Approximate values from a learned model for materials that may not exist (not simulated directly).

With ML-r²SCAN shifted to the HSE06 gap+SOC, we obtain for trigonal HgBiRbBr6 [P312, #149] a RI (long-wavelength limit) of 2.0.